Estimates, from a fitted model

# ML-estimated highest phonon frequency [cm⁻¹]; ML-estimated volume per atom V₀ [Å³]; ML-estimated formation enthalpy [eV/atom]; ML-estimated thermal conductivity [W/m·K]; ML-estimated melting temperature [kelvins]
Pr0.02La0.98B2 = 679, 14.16, -0.55, 24.5, 2200
monoclinic Nb2Co2NiH2O9 (P2_1/c) = 1612, 10.15, -2.0, 2.00, 1400
ytterbium digermanide (YbGe2) = 224, 20.8, -0.61, 14.2, 1300
Y2CdO4 = 593, 14.94, -3.2, 4.99, 2200
Y4Cu7Te3O22 = 778, 12.09, -1.9, 3.01, 1700
K2Ni(WO4)2 = 965, 15.46, -2.2, 2.02, 1400
Ca0.6Ba0.4Ge2O5 = 917, 13.07, -2.4, 2.39, 1500
Y0.1La0.9Ru4P12 = 498, 15.38, -0.69, 7.2, 1800
Ge4.5Sn0.5Sc = 264, 19.24, -0.30, 23.6, 910
WC0.99N0.01 = 669, 10.32, -0.21, 124, 3400
Cu6HOFe2S4 = 840, 14.56, -0.41, 1.25, 1100
NaN2 = 2110, 13.56, -0.06, 10.9, 660
Ag2Ga2Pr = 213, 20.3, -0.44, 26.0, 1300
KAu0.3Ag0.7S5 = 479, 24.7, -0.37, 0.73, 660
Ti0.85Pt0.15C0.95 = 751, 10.43, -0.8, 17.8, 2600
Cd3TeClO3 = 598, 19.31, -1.2, 1.39, 1200
Cs2Mg2HgI6Br = 275, 41.0, -1.4, 0.263, 680
Sr3Al6CoCu27 = 317, 14.43, -0.13, 39.5, 1200
PNH2 (Fddd) = 2764, 11.88, -0.06, 5.9, 400
K0.97Rb0.03Cl = 152, 31.5, -2.3, 4.58, 1000
SrSi3PbSO10 = 1185, 13.57, -2.6, 1.45, 1400
Ce3Fe4Cl = 300, 19.60, -0.52, 3.39, 1300
ZrSiSe4 = 479, 24.8, -1.0, 1.75, 1300
K2PbBr6 = 197, 33.9, -1.3, 0.478, 700
Li3SmB4O12 = 1407, 10.41, -2.5, 2.44, 1100
Cl6K2Pr = 266, 28.9, -2.3, 0.94, 850
Cs3Eu2Cl9 = 269, 32.9, -2.4, 0.98, 900
Ge3Si2Te6 (P-31c) = 449, 29.2, -0.14, 0.98, 730
GaAs0.83P0.17 = 350, 22.2, -0.44, 12.0, 1400
CsAl(NNa2)4 = 607, 17.58, -0.28, 1.69, 950
Gd3Si3Pb2O6 = 712, 17.32, -2.4, 6.3, 1600
Mg0.32Ba0.68WO4 = 948, 14.16, -2.7, 2.16, 1500